Surrogate-model predictions

Crystal; Functional; Remark; Work of separation per unit area [J m-2]
SrCu2O2(100)/Ca2SnO4(010) stack; ML-predicted r2SCAN+rVV10; -; 1.28
YAg(110)/GdVO4(110) stack; ML-predicted r2SCAN+rVV10; this method failed a lab check: work of separation; 1.82